Rough figures, taken from calculations and perturbed at random

With approximate HSE, we obtain for a vacancy on the Cd sublattice next to P on the Te site in zincblende CdTe [F4̄3m, no. 216] (remark: P_Te–v_Cd can rearrange into a lower defect) a binding energy (positive = bound) for Fermi level at the conduction band minimum of -0.76 eV. Calculations on Y on the Hf site next to Sc on the Hf site in HfZrO₄ [Pc, no. 7] (modeled as an ordered alloy) with approximate HSE yield a binding energy (positive = bound) for Fermi level in the middle of the gap of -0.35 eV. Calculations on Y on Al's site next to a vacancy of O in α-Al2O3 [R-3c] with approximate HSE yield a charge-state transition level (-/0) under the CBM of 1.64 eV. Calculations on interstitial O next to Zr on the Hf site in monoclinic HfO₂ with approximate HSE yield a binding energy (positive = bound) for neutral pair from neutral constituents of 0.09 eV. With approximate HSE, we obtain for N on the O site next to Ga on the Ge site in rutile GeO₂ [P4₂/mnm, no. 136] (remark: Ga_Ge–N_O(+3) has rearranged away from the named sites; the host may rearrange around N_O(+4)) a binding energy (positive = bound) for Ga_Ge⁻ + N_O⁴⁺ → (Ga_Ge–N_O)³⁺ of 3.02 eV. Calculations on a vacancy on the In sublattice next to Zn on the In site in bixbyite In₂O₃ [Ia3̄, no. 206] with approximate HSE (remark: Zn_In–v_In(-4) may not be converged) yield a binding energy (positive = bound) for Zn_In⁻ + V_In³⁻ → (Zn_In–V_In)⁴⁻ of -0.99 eV. Calculations on Zn on the Ga site next to C on the O site in beta-Ga₂O₃ [C2/m, no. 12] with approximate HSE yield a binding energy (positive = bound) for C_O⁰ + Zn_Ga⁻ → (C_O–Zn_Ga)⁻ of -0.63 eV. Calculations on a vacancy on the Sn sublattice next to F on the O site in rutile SnO₂ with approximate HSE (remark: F_O–v_Sn can rearrange into a lower defect; v_Sn(-4) may not be converged; v_Sn can rearrange into a lower defect) yield a binding energy (positive = bound) for F_O⁺ + V_Sn⁴⁻ → (F_O–V_Sn)³⁻ of 3.56 eV. With approximate HSE, we obtain for Be on Al's site next to Y on Al's site in wurtzite AlN [P63mc] a charge-state transition level (-/0) referenced to the VBM of 0.57 eV. With approximate HSE, we obtain for an interstitial Li atom next to Sc on the Ga site in wurtzite GaN a binding energy (positive = bound) for Fermi level in the middle of the gap of -0.12 eV. Calculations on Ga on Si's site next to interstitial Si in diamond cubic Si [Fd-3m] with approximate HSE (remark: Ga_Si–Si_i(+1) has rearranged away from the named sites) yield a binding energy (positive = bound) for Fermi level at the valence band maximum of 1.53 eV. Calculations on Mg on the Ti site next to La on the Sr site in tetragonal SrTiO₃ with approximate HSE (remark: sensitive to the host's soft mode; the perfect host can distort, which the reference lacks) yield a binding energy (positive = bound) for La_Sr⁺ + Mg_Ti²⁻ → (La_Sr–Mg_Ti)⁻ of -0.18 eV. With approximate HSE, we obtain for Al on Mg's site next to B on Mg's site in MgO [Fm-3m] (remark: Al_Mg–B_Mg(-1) has rearranged away from the named sites; Al_Mg–B_Mg(-3) can rearrange into a lower defect; Al_Mg–B_Mg(-3) has rearranged away from the named sites; the host may rearrange around Al_Mg–B_Mg(-3); some electrons of Al_Mg–B_Mg(-3) may be the host's own; Al_Mg–B_Mg can rearrange into a lower defect) a charge-state transition level (3-/-) referenced to the VBM of 6.66 eV. Calculations on a vacancy on the In sublattice next to Sn on the Ga site in InGaZnO₄ [P2/m, no. 10] (modeled as an ordered alloy) with approximate HSE (remark: Sn_Ga–v_In(-1) can rearrange into a lower defect; Sn_Ga–v_In(-2) can rearrange into a lower defect; Sn_Ga–v_In can rearrange into a lower defect) yield a charge-state transition level (2-/-) referenced to the VBM of 1.61 eV. With approximate HSE, we obtain for Ta on the W site next to N on the Se site in 2H-WSe₂ a charge-state transition level (-/0) referenced to the VBM of 0.48 eV. With approximate r²SCAN, we obtain for Tiᵢ diffusion in zincblende GaAs [F4̄3m, no. 216] (charge state +2, unpaired electrons: 2) a 3D migration energy barrier Em of 1.73 eV.